Values estimated by a neural network for possibly hypothetical materials (not calculations).

- a-Ge–Si–Te–S (14 at.% Ge, 26 at.% Si, 38 at.% Te and 22 at.% S): ML-r2SCAN+D3 (remark: a learned potential made the glass) estimated gap without tail states 1.5 eV
- amorphous silicon yttrium magnesium oxynitride (Si0.69Y0.18Mg0.13O0.985N0.53): ML-DFT (r2SCAN) (remark: a learned potential made the glass) estimated gap with tail states 3.6 eV
- a-SiMgSrYOx (Si:Mg:Sr:Y = 79:8:8:5): ML-DFT (r2SCAN) (remark: a learned potential made the glass) estimated gap with tail states 4.6 eV
- amorphous silicon scandium titanium oxynitride (Si0.67Sc0.28Ti0.05O1.697N0.108): ML-DFT (r2SCAN) (remark: a learned potential made the glass) estimated gap with tail states 3.2 eV
- amorphous Si66Al30Y4 oxynitride with 24% N: ML-DFT (r2SCAN) (remark: a learned potential made the glass) estimated gap with tail states 3.7 eV
- amorphous scandium silicon oxynitride (Sc0.51Si0.49O1.449N0.198): ML-hybrid DFT (HSE06) (remark: a learned potential made the glass) estimated gap with tail states 4.6 eV
- a-Si0.71Al0.22Sc0.07Ox: ML-DFT (r2SCAN) (remark: a learned potential made the glass) estimated gap with tail states 4.5 eV
- amorphous silicon tantalum oxynitride (Si0.7Ta0.3O1.166N0.656): ML-DFT (r2SCAN) (remark: a learned potential made the glass) estimated gap with tail states 2.4 eV